Neural-network predictions for materials that may not exist:

CaRh2Al9 (space group #7) by ML-r2SCAN meta-GGA -> bulk modulus B0 99 GPa
Rb2AcF5 (space group Cmcm), at 300 K by ML-r2SCAN meta-GGA -> lattice thermal conductivity without isotope scattering 1.11 W/m·K
RbNiAl2(PO4)3·2H2O (space group #15) by ML-r²SCAN+U and HSE06 -> ε_inf 2.47
Y2MgGa2(201) surface (space group #127) by ML-DFT (PBEsol) -> work function φ 3.75 eV
Ti7V8SiGe2Sb7As7 (space group Fm-3m), (211) surface by an ML model of the study of adsorption in HSE06 (starting from r²SCAN's structures) -> hybrid-DFT (HSE06) adsorption energy for *O -1.69 eV
a-Si0.91Al0.06Mg0.03Ox by ML-r2SCAN meta-GGA (remark: a learned potential made the glass) -> form. energy -2.92 eV atom⁻¹
Mn5Ti3Ge2O20 (space group P2/m) by ML-r²SCAN+U (remark: without LO-TO splitting) -> maximum zone-center phonon frequency (no LO-TO splitting) 812 1/cm
caesium tantalate (CsTaO3) (space group #129) by ML-r²SCAN+U -> shear modulus μ 36.6 GPa
a-Hf0.75Mg0.17Y0.08Ox by ML-r²SCAN+rVV10 (remark: a learned potential made the glass) -> Young modulus 145 GPa
a-La0.57W0.35N0.08 by ML-r2SCAN meta-GGA (remark: a learned potential made the glass; the modulus is about 15% above a fully relaxed glass's) -> Young modulus 42.9 GPa
a-S0.43Ge0.2Ga0.2Te0.17 by ML-r²SCAN+D3 (remark: a learned potential made the glass) -> form. energy -0.38 eV atom⁻¹
La0.5Bi0.5Al0.25Sc0.75O3/SrHfO3 heterojunction on a (001) KTaO3 substrate by an ML model of a dielectric-dependent hybrid + spin-orbit coupling (remark: this method failed a lab check) -> VBO (La0.5Bi0.5Al0.25Sc0.75O3 relative to SrHfO3) 1.27 eV
YCuTeS (space group P21/c), Mg on Cu's site, in the growth that favours it most by ML-r²SCAN with HSE06 band edges (remark: further charges may be stable) -> formation energy with the Fermi level at midgap 1.07 eV
Na4Al2Sn2TeS8 (space group #1), S_Al center by ML-HSE06 hybrid DFT (remark: further charges may be stable) -> (+1/0) level relative to the valence band maximum 1.23 eV
amorphous Si20Ge8Te45Se27 by ML-r²SCAN+D3 (remark: a learned potential made the glass) -> form. energy -0.11 eV atom⁻¹
rhombohedral BaSnF6(11-20) on a hexagonal GaN(11-20) substrate by ML-r²SCAN+rVV10 (remark: this method failed a lab check) -> separation work 0.85 J/m^2